Learned estimates of DFT results for possibly hypothetical materials (not first-principles results).

compound & space group & method & mh* (ab plane) [mₑ] \\
\hline
Er2O2Te & I4/mmm & ML-r²SCAN & 0.302 \\
ScAg2C4O10F & I4/m & ML-r²SCAN & 12.6 \\
CoMnNa2C6N6 & R-3 & ML-r²SCAN & 9.9 \\
SnHf2Na2KH12N9 & P-3 & ML-r²SCAN & 5.5 \\
TaNa2CsO4 & I-42m & ML-r²SCAN & 6.1 \\
KCl2F & P4/mmm & ML-r2SCAN+rVV10 & 2.37 \\
ZnNi2CoO6 & R3 & ML-r2SCAN+U & 3.6 \\
ScBi3S6 & R-3 & ML-r2SCAN+rVV10 & 1.04 \\